Machine-learning estimates, not calculations

crystal	space group	case	theory	binding energy (positive if they attract) (Cl_O(+1) + Na_i(+1) → Cl_O–Na_i(+2)) [eV]
rutile SnO2	P42/mnm	Cl on O's site next to interstitial Na	estimated HSE06	-0.25